crystal; symmetry; system; functional; migration barrier Em [eV]
MgGd2O6; P-31m, trigonal; interstitial Mg diffusion, ion charge: 2, path: the easiest; ML-r2SCAN on a learned potential's paths; 0.8
MgCrVO4; Imma, orthorhombic; O vacancy (Vac_O) diffusion, ion charge: -2, path: the easiest; ML-HSE06 on a learned potential's paths; 0.9
BaTe; F-43m, cubic; interstitial Ba diffusion, ion charge: 2, path: the easiest; ML-HSE06 on a learned potential's paths; 0.5
Mg5ZnSb2As2; P3m1; Mg migration by the vacancy mechanism, charge: 2, path: the easiest; ML-HSE06 on a learned potential's paths; 0.6
MgSb; P63/mmc, hexagonal; Mg vacancy (V_Mg) diffusion, path: the easiest; ML-r2SCAN on a learned potential's paths; 0.6
Ba2MgO2I2; I4/mmm, tetragonal; Mg vacancy (V_Mg) diffusion, ion charge: 2, path: the easiest; ML-r2SCAN on a learned potential's paths; 1.7
BaCa3YO7; R-3m, rhombohedral; Ca vacancy (V_Ca) diffusion, ion charge: 2, path: the easiest; ML-HSE06 on a learned potential's paths; 1.2
ScGe; Cmcm; Ge migration by the vacancy mechanism, path: the easiest; ML-r2SCAN on a learned potential's paths; 0.6